Estimated by a model fitted to DFT

Immm V₃B₄(001) deposited on Fm3̄m Ca(100) / surrogate r²SCAN+rVV10 / work of separation: 1.7 J/m²
Fm3̄m Cu(100) deposited on Fm3̄m CaTe(100) / surrogate r²SCAN+rVV10 (remark: this method failed a lab check: work of separation) / work of separation: 1.1 J/m²
I4/mmm HfH2(101) on P4/mbm V3B2(110) / surrogate r²SCAN+rVV10 / work of separation: 3.7 J/m²
Pbam Pb3O4(110) on R-3m CuRhO2(10-14) / surrogate r²SCAN+rVV10 / work of separation: 0.5 J/m²
I23 Bi12SiO20(110) on P21/c LaVO4(010) / surrogate r²SCAN+rVV10 / work of separation: 0.7 J/m²
P3̄m1 Ta₂C(0001) deposited on F4̄3m SiC(110) / surrogate r²SCAN+rVV10 (remark: this method failed a lab check: work of separation) / work of separation: 4.4 J/m²
Ba(110)/C40-structured TaSi₂(101̄1) interface / surrogate r²SCAN+rVV10 (remark: this method has passed no lab check, and failed one on pairs that react) / work of separation: 2 J/m²
Pmmn Cu₃Sn(001) deposited on I4/mcm Co₂B(101) / surrogate r²SCAN+rVV10 / work of separation: 2.9 J/m²
Co(0001)/α-MoB-structured MoB(112) interface / surrogate r²SCAN+rVV10 (remark: this method has passed no lab check, and failed one on pairs that react) / work of separation: 4.2 J/m²
Fd3̄m YIr₂(100) deposited on Fm3̄m RbF(100) / surrogate r²SCAN+rVV10 (remark: this method failed a lab check: work of separation) / work of separation: 0.8 J/m²
P6₃/mmc CuS(0001) deposited on R3̄m MgAl₂Se₄(0001) / surrogate r²SCAN+rVV10 (remark: this method failed a lab check: work of separation) / work of separation: 0.5 J/m²
Pm-3m TmIn3(100) on Fd-3m YNi2(100) / surrogate r²SCAN+rVV10 / work of separation: 2.8 J/m²